Machine-learning estimates, not calculations

Crystal  Space group  Case  Method  Remark  Result
monoclinic HfO2  P21/c  pair made of an interstitial Mn atom and substitutional La on the Hf site (Mn_i–La_Hf)  surrogate HSE06 hybrid DFT  -  binding energy (positive if bound) for La_Hf[-] + Mn_i[2+] -> (La_Hf-Mn_i)[+] 0.8 eV
3C-SiC  F-43m  Cd on Si's site next to interstitial Be  ML-HSE06 hybrid DFT  shallow levels aren't counted  trap depth E_c − E_t (0/+) 1.99 eV